ML-r2SCAN+rVV10 with HSE06 band edges gives cubic boron arsenide (110) covered by orthorhombic platinum silicide (011) (remark: this method failed a lab check) a Schottky barrier to the conduction band of 1.46 eV.

ML-r2SCAN meta-GGA predicts that a neutral O vacancy in Sr5W3O14 (space group Cc) (O-rich) has a defect formation enthalpy ΔH_f of 4.83 eV.

ML-r2SCAN meta-GGA predicts that Sr3Ca3Mn6As4N2 (space group P21) has a shear modulus G of 38.4 GPa.

ML-HSE06 hybrid DFT gives Sc14Cu7Si2S11 (space group I-4m2) an estimated E_g of 0.00 eV.

ML-r2SCAN meta-GGA predicts that TiTaMnRu (space group F-43m) has a shear modulus G of 123 GPa.

ML-r2SCAN+rVV10 gives amorphous (SiO2)0.607(TiO2)0.27(B2O3)0.124 (remark: a learned potential made the glass) a density ρ of 2.43 g/cm3.

ML-r2SCAN+rVV10 gives a (130) slab of CsNdZnTe3 (space group Cmcm) (remark: 4f levels left out) an ionization potential (IP) of 4.72 eV.

ML-r2SCAN meta-GGA gives Zr3Re5Be (space group R-3) a bulk elastic modulus of 240 GPa.

ML-r2SCAN+rVV10 with HSE06 band edges predicts that the BaO-terminated barium zirconate (001)–platinum(001) interface has a Schottky barrier to the conduction band of 2.09 eV.

ML-r2SCAN+rVV10 gives tetragonal ditantalum silicide (101) grown on orthorhombic Cu2SnTe3(010) (remark: this method failed a lab check) a work of separation W_sep of 2.11 J/m^2.

ML-r2SCAN meta-GGA predicts that (Ge,Ra)O_x-inserted amorphous SiO2/HfO2 (inserted cations: 50% Ge, 50% Ra) (remark: a learned potential made the glass; this method failed a lab check; the HfO2 is largely crystalline) has a V_t shift of -0.783 V.

ML-r2SCAN with HSE06 band edges predicts that Ti vacancy in PbTi2O6 (space group C2/m) (remark: further charges may be stable) has an E(0/+) - E_VBM of 1.43 eV.

ML-r2SCAN+rVV10 predicts that amorphous Sb18Sn7Ge13Se62 (remark: a learned potential made the glass) has a density ρ of 4.84 g/cm3.

ML-r2SCAN meta-GGA predicts that cubic K2Sn2O3 has an electron effective mass m* of 0.69 m_0.

ML-r2SCAN meta-GGA gives the (21-34) surface of Ru8P (space group R-3) a work function Φ of 4.71 eV.

ML-r2SCAN meta-GGA gives Bi-doped Ag at 550 K an intergranular segregation free energy of -0.33 eV.

ML-r2SCAN meta-GGA gives a (010) slab of Ca10AlGa6Sn (space group Imm2) a work function Φ of 2.92 eV.

ML-r2SCAN meta-GGA gives Sr2LuNbO6 (space group Fm-3m) a r2SCAN high-frequency relative permittivity of 4.28.

ML-r2SCAN+rVV10 with HSE06 band edges predicts that P42/mnm TiO2(100) on F-43m CdTe(110) has a valence band discontinuity ΔE_v (positive if higher in the film) of -2.59 eV.

ML-r2SCAN+rVV10 with HSE06 band edges predicts that a Zn vacancy defect (VZn) in Zn4NS3 (space group R3m) (at the defect's most favorable μ limit) (remark: further charges may be stable) has a formation energy (E_F = E_g/2) of 2.19 eV.

ML-r2SCAN meta-GGA gives the aluminum nitride (0001)/Nb3Pt interface a specific interfacial energy of 2.30 J/m^2.

ML-r2SCAN meta-GGA gives Pt2Ni6RhH9 (space group P-31m) a bulk resistivity at room temperature of 13.9 μΩ·cm.

ML-r2SCAN meta-GGA gives a (10-11) slab of CaY2MgAu4 (space group R-3m) a Cl adsorption energy (r2SCAN) of -2.65 eV.

ML-r2SCAN meta-GGA gives Mn-doped Ag at 900 K an intergranular segregation free energy of -0.01 eV.